These notes report only estimates from a machine-learned model of what the named methods would give, not calculations or measurements. Some random noise has been added.

The ML-estimated r2SCAN impurity-modified work of separation for a layer of Nb(110) on a substrate of rock salt-structured LiF(110) with nitrogen at an areal density of 9.0 nm^-2 sandwiched between them (remark: not checked against measurements) is 1.3 J m⁻².
For Nb(110) on Ta-terminated CuAl2-structured Ta2B(001) with sulfur at 2/3 monolayer coverage trapped beneath the film (remark: this method has passed no lab check, and failed one on pairs that react), the relaxed film-substrate work of separation at the ML-estimated r2SCAN+rVV10 level of theory is about 2.9 J m⁻².
ML-estimated r2SCAN segregation energy (minimum dopant energy over interface sites minus its energy within the semiconductor) for the niobium interstitial at an interface site in the CaSi/Ge(100) stack (remark: an idealized interface): -1.5 eV.
If ML-estimated HSE06 is used for a defect pair of a missing aluminum atom and substitutional sulfur on the oxygen site (VAl–SO) in theta-alumina, the resulting binding energy (positive if they attract) (between neutral defects) is 4.43 eV.
The predicted minimum segregation energy (interface minus semiconductor interior, at the most favourable site) for the Al_i defect placed at the Zn-on-Ge(100) interface (remark: an idealized interface), using ML-estimated r2SCAN, is -2.69 eV.
